1. bilayer Mg3Ge4O10(OH)2: ML-r²SCAN+rVV10 (remark: this method failed a lab check) work of adhesion 0.316 J m-2
2. bilayer AgTe: ML-r²SCAN+rVV10 (remark: this method failed a lab check) work of adhesion 0.366 J m-2
3. bilayer TaCoTe4: ML-r²SCAN+rVV10 (remark: this method failed a lab check) work of adhesion 0.357 J m-2
4. two-layer VFeTe4 slab: ML-r²SCAN+rVV10 (remark: this method failed a lab check) work of adhesion 0.370 J m-2
5. two-layer Sr(OH)2 slab: ML-r²SCAN+rVV10 (remark: this method failed a lab check) work of adhesion 0.477 J m-2
6. bilayer VI2: ML-r²SCAN+rVV10 (remark: this method failed a lab check) work of adhesion 0.206 J m-2
7. two-layer Ga2Se5 slab: ML-r²SCAN+rVV10 (remark: this method failed a lab check) work of adhesion 0.282 J m-2
8. two-layer TaFeTe3 slab: ML-r²SCAN+rVV10 (remark: this method failed a lab check) work of adhesion 0.334 J m-2
9. bilayer La2S3: ML-r²SCAN+rVV10 (remark: this method failed a lab check) work of adhesion 0.333 J m-2
10. two-layer MoAg2S4 slab: ML-r²SCAN+rVV10 (remark: this method failed a lab check) work of adhesion 0.247 J m-2
11. two-layer GeAs2 slab: ML-r²SCAN+rVV10 (remark: this method failed a lab check) work of adhesion 0.319 J m-2
12. two-layer Sr2FeO3Br slab: ML-r²SCAN+rVV10 (remark: this method failed a lab check) work of adhesion 0.324 J m-2
13. two-layer TaReTe4 slab: ML-r²SCAN+rVV10 (remark: this method failed a lab check) work of adhesion 0.347 J m-2
14. bilayer ThTe2: ML-r²SCAN+rVV10 (remark: this method failed a lab check) work of adhesion 0.255 J m-2
15. two-layer SrTeSe3 slab: ML-r²SCAN+rVV10 (remark: this method failed a lab check) work of adhesion 0.327 J m-2
16. two-layer ThS3 slab: ML-r²SCAN+rVV10 (remark: this method failed a lab check) work of adhesion 0.279 J m-2
17. two-layer IrNb2 slab: ML-r²SCAN+rVV10 (remark: this method failed a lab check) work of adhesion 0.416 J m-2
18. two-layer GeSb2Se4 slab: ML-r²SCAN+rVV10 (remark: this method failed a lab check) work of adhesion 0.322 J m-2
19. two-layer SnInCl4 slab: ML-r²SCAN+rVV10 (remark: this method failed a lab check) work of adhesion 0.225 J m-2
20. two-layer CuCl(OH) slab: ML-r²SCAN+rVV10 (remark: this method failed a lab check) work of adhesion 0.449 J m-2
21. bilayer Sb4Te3Se3: ML-r²SCAN+rVV10 (remark: this method failed a lab check) work of adhesion 0.310 J m-2
22. bilayer CdPb2O2Cl2: ML-r²SCAN+rVV10 (remark: this method failed a lab check) work of adhesion 0.358 J m-2
23. bilayer VWTe2: ML-r²SCAN+rVV10 (remark: this method failed a lab check) work of adhesion 0.362 J m-2
24. two-layer BiTe2 slab: ML-r²SCAN+rVV10 (remark: this method failed a lab check) work of adhesion 0.355 J m-2
25. two-layer NbF4 slab: ML-r²SCAN+rVV10 (remark: this method failed a lab check) work of adhesion 0.428 J m-2
26. two-layer Nb2CuSe4 slab: ML-r²SCAN+rVV10 (remark: this method failed a lab check) work of adhesion 0.402 J m-2
27. two-layer AgNO2 slab: ML-r²SCAN+rVV10 (remark: this method failed a lab check) work of adhesion 0.373 J m-2
28. two-layer VCl2 slab: ML-r²SCAN+rVV10 (remark: this method failed a lab check) work of adhesion 0.203 J m-2
29. two-layer MnPS3 slab: ML-r²SCAN+rVV10 (remark: this method failed a lab check) work of adhesion 0.247 J m-2
30. two-layer GaSnTe slab: ML-r²SCAN+rVV10 (remark: this method failed a lab check) work of adhesion 0.243 J m-2
31. two-layer Ta2AgTe4 slab: ML-r²SCAN+rVV10 (remark: this method failed a lab check) work of adhesion 0.422 J m-2
32. two-layer CoTe slab: ML-r²SCAN+rVV10 (remark: this method failed a lab check) work of adhesion 0.368 J m-2